Estimates for ideal, clean interfaces

We ran estimated r2SCAN+rVV10 on the Pd2B (010) [Pnnm]/ScB2 (0001) [P6/mmm] interface and found that its work of separation (WoS) is 3.54 J/m^2.
When the BaAg5 (11-21) [P6/mmm]/NbSb2 (20-1) [C2/m] interface is calculated with estimated r2SCAN+rVV10, the work of separation (WoS) is 1.54 J/m^2.
We ran estimated r2SCAN+rVV10 on the FePt (001) [P4/mmm]/YPt2 (111) [Fd-3m] interface and found that its work of separation (WoS) is 3.75 J/m^2.
When the Ta (111) [Im-3m]/SnO2 (100) [P4_2/mnm] interface is calculated with estimated r2SCAN+rVV10 (remark: this method failed a lab check: work of separation), the work of separation (WoS) is 4.21 J/m^2.